Crystal & Functional & Remark & Effective work function [eV] \\
\hline
largely disordered AlLu/HfO$_{2}$ interface & ML-r2SCAN & a learned potential made the glass; this method failed a lab check & 3.39 \\
NbLu on amorphous Al2O3 & ML-r2SCAN & a learned potential made the glass; this method failed a lab check & 3.43 \\
crystalline Ag$_{3}$Re/HfSiO$_{4}$ interface & ML-r2SCAN & a learned potential made the glass; this method failed a lab check & 4.36 \\
Al$_{3}$Hf/HfO$_{2}$ interface, interfacial oxygen 4.5 nm⁻² & ML-r2SCAN & a learned potential made the glass; this method failed a lab check & 3.55 \\
Sc$_{3}$Bi/Al$_{2}$O$_{3}$ interface, interfacial oxygen 4.5 nm⁻² & ML-r2SCAN & a learned potential made the glass; this method failed a lab check & 3.38 \\
crystalline Re$_{3}$V/ZrO$_{2}$ interface & ML-r2SCAN & a learned potential made the glass; this method failed a lab check & 4.15 \\
largely disordered IrTi/Al$_{2}$O$_{3}$ interface, interfacial oxygen 7 nm⁻² & ML-r2SCAN & a learned potential made the glass; this method failed a lab check & 4.70 \\
AlTl on amorphous ZrO2 & ML-r2SCAN & a learned potential made the glass; this method failed a lab check & 3.65 \\
crystalline WZrC$_{2}$/HfSiO$_{4}$ interface & ML-r2SCAN & a learned potential made the glass; this method failed a lab check & 4.26 \\
Mo$_{3}$Y/HfO$_{2}$ interface & ML-r2SCAN & a learned potential made the glass; this method failed a lab check & 3.39 \\
crystalline Ag$_{3}$Ta/ZrO$_{2}$ interface & ML-r2SCAN & a learned potential made the glass; this method failed a lab check & 3.85 \\
NiPb$_{3}$/Al$_{2}$O$_{3}$ interface & ML-r2SCAN & a learned potential made the glass; this method failed a lab check & 4.11 \\
W$_{3}$Mo/HfSiO$_{4}$ interface, interfacial oxygen 2 nm⁻² & ML-r2SCAN & a learned potential made the glass; this method failed a lab check & 4.35 \\
crystalline NiW/ZrO$_{2}$ interface, interfacial oxygen 4.5 nm⁻² & ML-r2SCAN & a learned potential made the glass; this method failed a lab check & 4.38 \\
AuSr/SiO$_{2}$ interface & ML-r2SCAN & a learned potential made the glass; this method failed a lab check & 2.94 \\
crystalline W$_{3}$AlN$_{4}$/ZrO$_{2}$ interface, interfacial oxygen 7 nm⁻² & ML-r2SCAN & a learned potential made the glass; this method failed a lab check & 4.58 \\
W$_{3}$Sn/SiO$_{2}$ interface & ML-r2SCAN & a learned potential made the glass; this method failed a lab check & 4.41 \\
Ni3Au on amorphous Al2O3 with 7 O/nm² between them & ML-r2SCAN & a learned potential made the glass; this method failed a lab check & 6.09 \\
Au$_{3}$V/ZrO$_{2}$ interface & ML-r2SCAN & a learned potential made the glass; this method failed a lab check & 4.42 \\
Sc3Au on amorphous HfO2 & ML-r2SCAN & a learned potential made the glass; this method failed a lab check & 3.34 \\
Ru$_{3}$Ir/SiO$_{2}$ interface & ML-r2SCAN & a learned potential made the glass; this method failed a lab check & 4.45 \\
CrIn/HfO$_{2}$ interface, interfacial oxygen 7 nm⁻² & ML-r2SCAN & a learned potential made the glass; this method failed a lab check & 4.54 \\
crystalline MoTaN$_{2}$/SiO$_{2}$ interface & ML-r2SCAN & a learned potential made the glass; this method failed a lab check & 4.71 \\
Os3Hf on amorphous ZrO2 & ML-r2SCAN & a learned potential made the glass; this method failed a lab check & 4.13 \\
Pt$_{3}$Co/SiO$_{2}$ interface & ML-r2SCAN & a learned potential made the glass; this method failed a lab check & 5.04 \\
Ru$_{3}$Ni/HfSiO$_{4}$ interface & ML-r2SCAN & a learned potential made the glass; this method failed a lab check & 4.63 \\
La$_{3}$Cr/SiO$_{2}$ interface & ML-r2SCAN & a learned potential made the glass; this method failed a lab check & 3.12 \\
crystalline V3Ru on amorphous ZrO2 & ML-r2SCAN & a learned potential made the glass; this method failed a lab check & 3.87 \\
crystalline Al/ZrO$_{2}$ interface, interfacial oxygen 4.5 nm⁻² & ML-r2SCAN & a learned potential made the glass; this method failed a lab check & 3.53 \\
largely disordered Zr$_{3}$Ca/ZrO$_{2}$ interface, interfacial oxygen 7 nm⁻² & ML-r2SCAN & a learned potential made the glass; this method failed a lab check & 3.47 \\
crystalline TaZrN$_{2}$/Al$_{2}$O$_{3}$ interface & ML-r2SCAN & a learned potential made the glass; this method failed a lab check & 4.53 \\
largely disordered Y$_{3}$Cd/ZrO$_{2}$ interface & ML-r2SCAN & a learned potential made the glass; this method failed a lab check & 3.51 \\